crystal  space group  functional  atomisation energy per atom including spin-orbit effects [eV/atom]
magnesium chromium arsenide (MgCr₃As₂)  P2/m  ML-r2SCAN  3.28
intermetallic Y₄CoBi  C2/m  ML-r2SCAN  4.12
intermetallic MgIrPt₂  Cmcm  ML-r2SCAN  5.06
In₃SbAs₄  Pm-3m  ML-r2SCAN+rVV10  2.87
intermetallic Ba₅Ga₂Sn  I4/mcm  ML-r2SCAN  2.86
Ta₃SiN₂  Fm-3m  ML-r2SCAN  6.82
Ti4C3Bi  R-3m  ML-r2SCAN  6.13
GaSiAgAu₃  P4/nmm  ML-r2SCAN  3.55